Tc₅Re₅Ta₂Te₁₆ [P1̄, #2] | ML-hybrid DFT (HSE06) | electronic permittivity 14.7
BaNaS₂ [C2/m, #12] | ML-hybrid DFT (HSE06) | electronic permittivity 3.99
Al₂SiO₅ [C2/c, #15] | ML-r2SCAN and HSE06 | electronic permittivity 2.94
Sn₆Gd₆SeO₂₄ [P2₁/c, #14] | ML-HSE06, on the structure from r2SCAN+rVV10 | electronic permittivity in HSE06 4.10
BaGe₂O₅ [P1̄, #2] | ML-r2SCANh | electronic permittivity 3.43
CdCo3S4 [Amm2] | ML-r2SCAN and r2SCAN+rVV10 | electronic permittivity 8.0
PtOsTi₂Sb₂ [I4̄2d, #122] | ML-r2SCAN and r2SCAN+rVV10 | electronic permittivity 17.6
Bi₆Li₄SrTe₁₃ [Cmc2₁, #36] | ML-DFT (r2SCAN) | electronic permittivity by r2SCAN 16.1
Ga₈InMg₈B₇O₃₂ [C2/c, #15] | ML-r2SCANh | electronic permittivity 3.14
LiAsTeO6 [P-31c] | ML-r2SCAN and r2SCAN+rVV10 | electronic permittivity 3.48
ZnSc3InAl4TiO15 [C2] | ML-DFT (r2SCAN) | electronic permittivity 3.88
ordered K₂AgIn₀.₂₅Ga₀.₇₅As₂ [P222, #16] | ML-DFT (r2SCAN) | electronic permittivity by r2SCAN 8.7